Formula & Theory & E$_{c}$ − E$_{F}$ at the interface [eV] \\
\hline
Sr-terminated SrZrO$_{3}$ (101)–Fe (110) interface & ML-r2SCAN+rVV10 with HSE06 band edges & 1.3 \\
rutile-structured TiO$_{2}$ (101)–CuZn (110) interface & ML-r2SCAN+rVV10 with HSE06 band edges & 0.4 \\
NaTaO$_{3}$ (001)–Co (0001) interface & ML-r2SCAN+rVV10 with HSE06 band edges & 0.3 \\
MgF$_{2}$ (110)–Au (111) interface & ML-r2SCAN+rVV10 with HSE06 band edges & 3.5 \\
La-terminated La$_{2}$SiO$_{5}$ (010)–Ni (111) interface & ML-r2SCAN+rVV10 with HSE06 band edges & 2.5 \\
CaWO$_{4}$ (112)–Nb (110) interface & ML-r2SCAN+rVV10 with HSE06 band edges & 1.1 \\
CaF$_{2}$ (110)–Sn (100) interface & ML-r2SCAN+rVV10 with HSE06 band edges & 4.4 \\
Sr-terminated SrZrO$_{3}$ (101)–Al (001) interface & ML-r2SCAN+rVV10 with HSE06 band edges & 0.9 \\
KCl (001)–Zn (0001) interface & ML-r2SCAN+rVV10 with HSE06 band edges & 3.0 \\
SrO (001)–TiAl (101) interface & ML-r2SCAN+rVV10 with HSE06 band edges & 1.0 \\
La$_{2}$O$_{3}$ (0001)–Os (0001) interface & ML-r2SCAN+rVV10 with HSE06 band edges & 2.5 \\